Estimated by a model fitted to DFT

* calcium(001)/ruthenium dioxide (110) (rutile type): surrogate r²SCAN+rVV10 (remark: this method has passed no lab check, and failed one on pairs that react) separation work 3.65 J/m2
* magnesium(0001)/hafnium silicate (100) (zircon type): surrogate r²SCAN+rVV10 (remark: this method failed a lab check: a work of adhesion's change between two substrates) separation work 0.82 J/m2
* tetragonal Ta₂Ni(211)/orthorhombic lanthanum scandate (111): surrogate r²SCAN+rVV10 (remark: this method failed a lab check: work of separation) ideal work of separation (W_sep) 2.38 J/m2
* cubic strontium oxide (100)/tetragonal PZT 50/50 (110) [perovskite (100)]: surrogate r²SCAN+rVV10 ideal work of separation (W_sep) 1.14 J/m2
* I4/mcm TiSb2(110) on Fm-3m Ir2P(110): surrogate r²SCAN+rVV10 ideal work of separation (W_sep) 2.72 J/m2
* Pm-3m RuAl(110) on Pm-3m Ti3AlN(100): surrogate r²SCAN+rVV10 ideal work of separation (W_sep) 4 J/m2
* cubic HfW₂(100)/cubic PdCu₃(110): surrogate r²SCAN+rVV10 ideal work of separation (W_sep) 4.45 J/m2
* I4/mcm TiSb2(101) on Cmc21 Gd3GaO6(110): surrogate r²SCAN+rVV10 (remark: this method failed a lab check: work of separation) ideal work of separation (W_sep) 0.79 J/m2